# Output of a DFT surrogate for known or invented materials (not first-principles results)

Ba₃MgAg₂ (space group P4/mmm, tetragonal)
functional: ML-PBEsol+SOC
electron-phonon resistivity at 300 K: 43.8 uOhm cm

SnV₂N₃ (space group P6̄m2, hexagonal)
functional: ML-r2SCAN+rVV10
G-modulus: 96 GPa

BaWO4 (space group I41/a), Cl on O's site
functional: ML-r2SCAN with HSE06 band edges
remark: further charges may be stable
(+1/0) donor level above the valence band: 4.00 eV

Cd(0001)/1L-MoSe₂
functional: ML-r2SCAN+rVV10
unrelaxed work of separation W_sep: 0.47 J/m²

melilite-type Er₂Be₂GeO₇, (201) facet
functional: ML-r2SCAN meta-GGA
surface energy σ: 1.43 J/m²

melt-quenched amorphous Ti₀.₇₈Sc₀.₂₂O₁.₈₉
functional: ML-r2SCAN meta-GGA
remark: a learned potential made the glass
static relative permittivity: 29.1

Hf (space group P6₃/mmc, hexagonal), dilute Ni impurity
functional: ML-r2SCAN meta-GGA
solution energy referenced to the solute's elemental chemical potential: 0.69 eV

Sr6NiGeO8 (space group R-3m)
functional: ML-r2SCAN meta-GGA
high-frequency dielectric constant ε_∞ (r2SCAN): 4.26

YRhO₃ (space group Pnma, orthorhombic)
functional: ML-r2SCAN meta-GGA
high-frequency dielectric constant: 8.0

Rb₆VP₄ (space group P6₃mc, hexagonal)
functional: ML-r2SCAN+rVV10
Drude plasma frequency: 0.91 eV

Ni₃PtO₈ (space group P4₃32, cubic)
functional: ML-r2SCAN+U
K_0: 117 GPa

HTe2Br6Cl2 (space group P-1)
functional: ML-r2SCAN+U+rVV10
electron effective mass m*: 3.0 m_0

AlTaO₄ (space group P2/c, monoclinic), tantalum-on-aluminum antisite defect (Ta_Al)
functional: ML-HSE06 hybrid DFT
remark: further charges may be stable
acceptor ionization energy (0/-1): 5.06 eV

BiInF4 (space group C2)
functional: ML-r2SCAN meta-GGA
G-modulus: 11.2 GPa

La₂Pd₃CuAl₄ (space group P4̄m2, tetragonal)
functional: ML-r2SCAN meta-GGA
predicted E_gap: 0.00 eV

double perovskite La₂NiTiO₆, Ni–Ti exchange defect, charge: 0
functional: ML-r2SCAN+U
formation energy of a close antisite pair: 0.62 eV